Throughout this document, values are a machine-learned model's estimates of what the named functional would produce, not calculations or measurements. Some random noise has been added.

Question: For Bi occupying one Ge site and the Cu interstitial side by side in SiGe (F-43m), what is the pair binding strength (energy by which the neutral pair lies below its separate neutral constituents) in ML-predicted HSE06? Answer: about 0.3 eV.
For an interstitial Na atom placed at the Zr3Au-on-Ge(001) interface (remark: an idealized interface), the best-site segregation energy (interface minus semiconductor interior) at the ML-predicted r2SCAN level of theory is -1.6 eV.
Property: pair stabilization energy (energy saved by combining two neutral defects into a neutral complex); system: the S_O substitutional defect and a single Sr atom replacing Zr in adjacent positions in the ZrSiO4 lattice; ML-predicted HSE06 value: 0.7 eV.
If you need the neutral complex binding energy for Sr occupying one Ge site and C on a host lattice site on neighbouring sites in Ge (Fd-3m), ML-predicted HSE06 gives about 1.4 eV.
In the ML-predicted HSE06 description of the 1NN complex of one Ru atom in place of a host Ge atom with an extra Hf atom between lattice sites in germanium, the pair dissociation energy (energy needed to split the neutral pair into isolated neutral defects) is 1.9 eV.
Here the bulk-to-interface segregation energy for the P-on-Si substitution placed at the V-on-SiGe(110) interface (remark: an idealized interface) is given by ML-predicted r2SCAN as about -1.86 eV.
The predicted relaxed work of separation for Ni(001) bonded to TiO2-ended BaTiO3(001) (cubic perovskite structure) with 10.1 B atoms per square nanometre in between (remark: not checked against measurements), using ML-predicted r2SCAN, is about 1.82 J/m2.
We report the ML-predicted HSE06 neutral-pair binding energy (positive when the pair is more stable than its separate neutral parts) for the first-neighbour pair formed by an interstitial Cr atom and Sc at an interstitial site in bulk hexagonal BN as about 2.2 eV.
Result for Ca on the Ge sublattice and one Na atom in place of a host Si atom in adjacent positions in the SiGe, ordered as zinc blende (the real alloy is random) lattice (remark: all defects neutral), ML-predicted HSE06 level, pair binding energy: 2.79 eV.
Note that the ML-predicted HSE06 overall cluster binding energy (all species neutral, positive when more stable than the fully separated parts) for a vacancy decorated with two S and one In on adjacent substitutional sites in Si is about 7.2 eV.
For one Zn atom in place of a host Si atom at the Cu/Si(001) interface (remark: an idealized interface), ML-predicted r2SCAN gives the dopant segregation energy as -1.7 eV.
